Machine-learning estimates, not calculations

Calculations on Be on Hf's site next to interstitial N in monoclinic HfO2 in P21/c with estimated DFT-HSE06 yield a complex binding energy ((Be_Hf-N_i)^+1 from Be_Hf^-1 + N_i^+2, positive means attraction) of 3.72 eV.

Calculations on the Ag_Zr–Cl_i pair in monoclinic zirconia with surrogate DFT-HSE06 (remark: shallow levels aren't counted) yield a (-1/0) defect level above the top of the valence band of 1.54 eV.

Calculations on Cl migration by the vacancy mechanism in Al2O3 in C2/m (θ-phase, on O's site, paired with a vacancy of O, charge -1) with ML-predicted DFT-HSE06 yield a migration barrier of 4.67 eV.

With surrogate DFT-r2SCAN, we obtain for interstitial P diffusion in 3C-silicon carbide (singly positive) a migration barrier of 1.86 eV.

With surrogate DFT-r2SCAN, we obtain for interstitial I diffusion in ordered zinc-blende Si0.5Ge0.5 (singly positive) a migration barrier of 1.75 eV.

Calculations on interstitial Mn diffusion in aluminum nitride (triply positive) with ML-predicted DFT-r2SCAN yield a migration barrier of 2.13 eV.

With ML-estimated DFT-HSE06, we obtain for the As_Mo–O_S pair in 2H-molybdenum disulfide a complex binding energy (E_F at midgap, positive means attraction) of 0.22 eV.

With ML-predicted DFT-HSE06, we obtain for B on Mg's site next to I on O's site in MgO in Fm-3m (remark: shallow levels aren't counted) a (+1/+2) defect level above the top of the valence band of 5.18 eV.

Calculations on the O_C–Sc_C pair in carbon in Fd-3m with ML-estimated DFT-HSE06 yield a complex binding energy (E_F at the VBM, positive means attraction) of 3.96 eV.

With estimated DFT-HSE06, we obtain for the N_O–Sn_Ga pair in beta-gallium oxide a complex binding energy ((N_O-Sn_Ga)^+2 from N_O^+1 + Sn_Ga^+1, positive means attraction) of -0.52 eV.

With surrogate DFT-HSE06, we obtain for the Ba_B–Li_i pair in hexagonal boron nitride (remark: shallow levels aren't counted) a (+1/+2) defect level above the top of the valence band of 0.4 eV.

Calculations on the K_Si–Fe_i pair in silicon with estimated DFT-HSE06 yield a complex binding energy ((K_Si-Fe_i)^+1 from K_Si^0 + Fe_i^+1, positive means attraction) of 1.09 eV.

Calculations on the I_O–Mn_Ge pair in tetragonal germanium dioxide with surrogate DFT-HSE06 (remark: shallow levels aren't counted) yield a (0/+1) defect level above the top of the valence band of 2.01 eV.

Calculations on the V_Si–Cu_i pair in low quartz (silica) with ML-estimated DFT-HSE06 yield a complex binding energy (E_F at the CBM, positive means attraction) of 1.54 eV.

With ML-DFT-HSE06, we obtain for the Ba_Ga–Cd_Ga pair in gallium arsenide (remark: shallow levels aren't counted) a (-1/0) defect level below the bottom of the conduction band of 0.88 eV.

With ML-DFT-HSE06, we obtain for the K_Sn–Sr_Sn pair in romarchite (tin monoxide) (remark: shallow levels aren't counted) a (-1/0) defect level above the top of the valence band of 0.22 eV.